Machine-learning estimates, not calculations

CuS (0001) deposited on cubic GaN (111)A; surrogate r2SCAN+rVV10 (remark: this method failed a lab check: work of separation); work of separation W_sep 1.96 J m⁻²
Mg (0001) deposited on SrCN2 (01-12); surrogate r2SCAN+rVV10 (remark: this method failed a lab check: work of separation); work of separation W_sep 0.51 J m⁻²
Ti (0001) bonded to ZrSiO4 (101) (zircon structure); surrogate r2SCAN+rVV10 (remark: this method failed a lab check: a work of adhesion's change between two substrates); work of separation W_sep 2.48 J m⁻²
ScAl3 (110) deposited on NaN3 (11-20); surrogate r2SCAN+rVV10 (remark: this method failed a lab check: work of separation); work of separation W_sep 0.85 J m⁻²
Pm-3m LaPd3(100) on Pn-3m SiC2N4(100); surrogate r2SCAN+rVV10 (remark: this method failed a lab check: work of separation); work of separation W_sep 1.84 J m⁻²
LaZn (110) deposited on Mg2Sn (111); surrogate r2SCAN+rVV10 (remark: this method failed a lab check: work of separation); work of separation W_sep 1.34 J m⁻²
I41md TaAs(001) on I-4 ZnGa2Se4(100); surrogate r2SCAN+rVV10 (remark: this method failed a lab check: work of separation); work of separation W_sep 1.23 J m⁻²
Ta3AlC2 (0001) deposited on HoTl (100); surrogate r2SCAN+rVV10; work of separation W_sep 3.51 J m⁻²